# Neural-network predictions for real and hypothetical materials (not first-principles results)

[ML-r2SCAN+rVV10] LaGaBiSb [C2221]: imaginary dielectric function ε_2 (interband only) at 1 eV = 22.0
[ML-r2SCAN] tetragonal Ba1 Mn2 Rh1 Ru1 [I-4m2]: imaginary dielectric function ε_2 (interband only) at 1 eV = 26.9
[ML-r2SCAN] monoclinic Ga3 Ir2 Mg2 [C2/m]: imaginary dielectric function ε_2 (interband only) at 1 eV = 29.3
[ML-r2SCAN] hexagonal Si3 Ta2 Zr3 [P63/mcm]: imaginary dielectric function ε_2 (interband only) at 1 eV = 28.3
[ML-r2SCAN] tetragonal Ag1 Mg5 Ni4 [P4/mmm]: imaginary dielectric function ε_2 (interband only) at 1 eV = 28.7
[ML-r2SCAN] orthorhombic Ru4 Ta3 V1 [Pmmm]: imaginary dielectric function ε_2 (interband only) at 1 eV = 32.1
[ML-r2SCAN] orthorhombic Hf1 Nb2 P3 Ti3 [Fmm2]: imaginary dielectric function ε_2 (interband only) at 1 eV = 40.4
[ML-r2SCAN] Sr2La6Ga5Ni6 [Cmce]: imaginary dielectric function ε_2 (interband only) at 1 eV = 35.7
[ML-r2SCAN] cubic In1 Rh2 Sc1 [Fm-3m]: imaginary dielectric function ε_2 (interband only) at 1 eV = 45.7
[ML-r2SCAN] PtAu6Bi [Amm2]: imaginary dielectric function ε_2 (interband only) at 1 eV = 50.9
[ML-r2SCAN] Cu2NbAl5Si2 [P4/mbm]: imaginary dielectric function ε_2 (interband only) at 1 eV = 43.4
[ML-r2SCAN+rVV10] rhombohedral Hg5 Se1 Te4 [R3m]: imaginary dielectric function ε_2 (interband only) at 1 eV = 4.36
[ML-r2SCAN] tetragonal As1 Au1 Mn1 O1 [P4/nmm]: imaginary dielectric function ε_2 (interband only) at 1 eV = 12.5
[ML-r2SCAN] BaCaAlSn [F-43m]: imaginary dielectric function ε_2 (interband only) at 1 eV = 17.7
[ML-r2SCAN] monoclinic Mg1 Pd8 Zr2 [C2/m]: imaginary dielectric function ε_2 (interband only) at 1 eV = 32.6
[ML-r2SCAN] Rh2Ir2Ni [P-3m1]: imaginary dielectric function ε_2 (interband only) at 1 eV = 77